# Output of a DFT surrogate for known or invented materials (not calculations)

Calculations on RhCrSr3O6 (space group Im-3m) with ML-r2SCAN+U yield a mean phonon frequency of 308 cm-1.
Calculations on TiNi12Ca7O32 (space group Cm) with ML-r2SCAN+U yield a mean phonon frequency of 401 cm-1.
Calculations on RuZnSbO6 (space group P4_2nm) with ML-r²SCAN yield a mean phonon frequency of 378 cm-1.
Calculations on Re2Hf6N3 (space group I422) with ML-r²SCAN yield a mean phonon frequency of 234 cm-1.
With ML-r2SCAN+rVV10, we obtain for K6In2NHS5 (space group P1) a mean phonon frequency of 246 cm-1.
Calculations on SnAuLa (space group P6_3mc) with ML-r²SCAN yield a mean phonon frequency of 94 cm-1.
With ML-r2SCAN+rVV10, we obtain for TeAs2 (space group C2) a mean phonon frequency of 130 cm-1.
With ML-r2SCAN+rVV10, we obtain for Fe2MoO3 (space group P21/m) a mean phonon frequency of 316 cm-1.
Calculations on Zr5TbLiGe5 (space group P3m1) with ML-r²SCAN yield a mean phonon frequency of 181 cm-1.
With ML-r²SCAN, we obtain for Sr8TiB6PtO21 (space group Cc) a mean phonon frequency of 453 cm-1.
With ML-r²SCAN, we obtain for Zn2Si2As3P (space group C2) a mean phonon frequency of 233 cm-1.
With ML-r²SCAN, we obtain for Lu2Gd2BaO7 (space group P4_2/mnm) a mean phonon frequency of 272 cm-1.
With ML-r2SCAN+rVV10, we obtain for olivine-type ZnLi2Br4 a mean phonon frequency of 136 cm-1.
Calculations on Ba3S2Se (space group Immm) with ML-r2SCAN+rVV10 yield a mean phonon frequency of 121 cm-1.
With ML-r²SCAN, we obtain for Nd2P4O9 (space group P-1) a mean phonon frequency of 422 cm-1.
With ML-r²SCAN, we obtain for Sb2Te3 (space group P2_1/m) a mean phonon frequency of 86 cm-1.
Calculations on ZrRa2O4 (space group I4/mmm) with ML-r²SCAN yield a mean phonon frequency of 242 cm-1.
Calculations on Ru8Zn3Mg21N24O4 (space group I4mm) with ML-r²SCAN yield a mean phonon frequency of 378 cm-1.
With ML-r2SCAN+rVV10, we obtain for In6NiB2As2S16 (space group P21/c) a mean phonon frequency of 239 cm-1.
Calculations on Hf3Nb2 (space group P4/m) with ML-r²SCAN yield a mean phonon frequency of 119 cm-1.
With ML-r2SCAN+U, we obtain for Y2InVO6 (space group R3) a mean phonon frequency of 326 cm-1.
With ML-r2SCAN+rVV10, we obtain for WAg2S4 (space group I-42m) a mean phonon frequency of 198 cm-1.
With ML-r²SCAN, we obtain for TlLa3O6 (space group P-1) a mean phonon frequency of 256 cm-1.
Calculations on AsSF3 (space group P2_1/c) with ML-r2SCAN+U yield a mean phonon frequency of 279 cm-1.
With ML-r²SCAN, we obtain for Pr2SbO2 (space group I4/mmm) a mean phonon frequency of 224 cm-1.
Calculations on MoCrAlO6 (space group P-31c) with ML-r2SCAN+U yield a mean phonon frequency of 434 cm-1.
Calculations on Mn15O20Cl6 (space group Fm-3m) with ML-r2SCAN+U yield a mean phonon frequency of 348 cm-1.
With ML-r2SCAN+rVV10, we obtain for CuLaBaS3 (space group Pnma) a mean phonon frequency of 163 cm-1.
Calculations on NaTe2(PSe4)3 (space group P63/mmc) with ML-r²SCAN yield a mean phonon frequency of 155 cm-1.
With ML-r²SCAN, we obtain for Al3Ga8Y3 (space group P-31m) a mean phonon frequency of 157 cm-1.
With ML-r²SCAN, we obtain for AgCu2Fe8Al16 (space group I4/mmm) a mean phonon frequency of 246 cm-1.
Calculations on BONH2 (space group P2_12_12_1) with ML-r²SCAN yield a mean phonon frequency of 1122 cm-1.